Machine-learning estimates, not calculations

compound, symmetry, system, theory, remark, result
CaF2, Fm-3m, substitutional Cl on the F site in the first coordination shell of C substituting for F, ML-HSE06, shallow levels aren't counted, CBM-referenced depth of ε(+3/+1) 5.34 eV
monoclinic HfO2, -, substitutional tantalum on the hafnium sublattice next to a nickel atom at an interstitial site, surrogate HSE06, shallow levels aren't counted, +3/+2 transition level relative to the CBM (downward) 3.67 eV